Estimates, from a fitted model

# ML-estimated shear modulus [GPa]; ML-estimated volume per atom [Å³/atom]; ML-estimated formation enthalpy per atom [eV/atom]; ML-estimated bulk modulus [GPa]; ML-estimated fusion temperature [kelvins]
Gd$_{0.88}$Al$_{7.12}$O$_{12}$ | 122, 9.42, -3.54, 210, 2052
Y$_2$MnCuTeO$_8$ | 66, 12.07, -2.45, 150, 1642
Ca$_3$AgSnH$_3$ | 31.3, 18.49, -0.53, 46, 1183
NiP$_2$N | 81, 12.56, -0.23, 140, 1206
I4mm AuBaSi3 | 47.6, 20.6, -0.40, 80, 1408
Ni$_{0.33}$Co$_{0.67}$ | 83, 10.99, -0.03, 190, 1657
Zn0.74Fe0.1746Cu0.0054Mg0.08Al1.99O4 | 102, 9.56, -3.06, 210, 2009
TbGaSe3 | 24.8, 25.1, -1.45, 54, 1307